Rb2BiNpS4 (space group P2/m) by ML-G0W0 with spin-orbit coupling → predicted band gap 1.42 eV
Ta2O5 (space group C2/c), Zr_Ta defect, in the growth that favours it most by ML-r2SCAN with HSE06 band edges (remark: further charges may be stable) → formation energy with Fermi level in mid gap 0.51 eV
amorphous Y-Hf-Si-O (cation ratio Y:Hf:Si = 42:33:25) by ML-r²SCAN (remark: a learned potential made the glass) → static dielectric constant 14.7
CdTe (space group F-43m) by ML-r²SCAN → electronic permittivity 7.50
Hf7N (space group P6_3/mmc) by ML-r2SCAN+U (remark: without LO-TO splitting) → top optical phonon 476 cm-1
Sc3Ru3CP2 (space group P-62m) by ML-HSE → predicted band gap 0.00 eV
HfZrZnP2O10 (space group P2_1) by ML-r2SCAN0 → predicted band gap 7.40 eV
amorphous Si31.7Al9.5O21.2N37.6 by ML-r2SCAN+rVV10 (remark: a learned potential made the glass) → density 2.93 g/cm³
Sr6HfO8 (space group Fm-3m), O diffusion via vacancies, ion charge: -2, path: the easiest by ML-r2SCAN on a learned potential's paths → migration barrier 1.99 eV
ZnBe4Te4S (space group R3m), temperature: 300 by ML-r²SCAN → mean lattice thermal conductivity with one isotope of each element at 300 K by the Boltzmann equation in r2SCAN 32.0 W/(m K)
PN2 (space group P2_1/c) by ML-HSE → energy of formation -0.03 eV/atom
InGaSb2 (space group P-4m2), Al on In's site by an ML model of the study of a defect (r2SCAN+rVV10, against HSE06's band edges) (remark: further charges may be stable) → defect's formation energy in mid-gap, under the growth that favours it 0.01 eV
amorphous Ge-doped Ga2O3 (12 cation % Ge) by ML-r²SCAN (remark: a learned potential made the glass) → static dielectric constant 10.9
α-Zr(HPO4)2·H2O by ML-HSE → predicted band gap 6.78 eV
ScTc2 (space group Fd-3m) by ML-r²SCAN → bulk modulus 198 GPa
SrZr3CS5 (space group P1) by ML-r²SCAN → mean electron mass 0.76 m_e
amorphous Si34.3B1.4O51.4N12.9 by ML-r2SCAN+rVV10 (remark: a learned potential made the glass) → density 2.37 g/cm³
Ga3O3N (space group R3), Ga_N defect by ML-HSE (remark: further charges may be stable) → transition level above valence band (+1/0) 2.87 eV
amorphous W/Ti-doped B2O3 (13 cation % W and 5 cation % Ti) by ML-r²SCAN (remark: a learned potential made the glass) → static dielectric constant 4.95
Zn7Ge6As2P8 (space group C2/c) by ML-r2SCAN+rVV10 → energy of formation -0.20 eV/atom
Pd3Pt4Zn (space group C2/m), Pt diffusion via vacancies, path: the easiest by ML-r2SCAN on a learned potential's paths → migration barrier 1.52 eV
(110) ZrRuO4 surface (space group I4_1md) by ML-r2SCAN+rVV10 → ionization energy 5.88 eV
In2Ir2Cd (space group F-43m), (100) surface by ML-r²SCAN → work function 4.21 eV
aluminum containing dissolved lanthanum at 650 kelvin by ML-r²SCAN → free energy of segregation to grain boundaries -1.80 eV